Values estimated by a neural network for real and hypothetical materials (not simulated directly).

Q: What does ML-r2SCAN give for BaMgO2 in P3_121, trigonal?
A: The mean linear thermal expansion at 300 K is 9.3 ppm/K.

Q: What does ML-r2SCAN+rVV10, quasi-harmonic to first order give for Sr6V12Mo9Pd2 in Pca2_1, orthorhombic?
A: The mean linear thermal expansion at 300 K by r2SCAN is 9.3 10⁻⁶/K.

Q: What does ML-r2SCAN give for BaRh2Ga2 in I4/mmm, tetragonal?
A: The mean linear thermal expansion at 300 K is 11.5 ppm/K.

Task: estimate the ML-r2SCAN result for Sc2PdN in P6_3/mmc, hexagonal.
Answer: mean linear thermal expansion at 300 K 10.4 ppm/K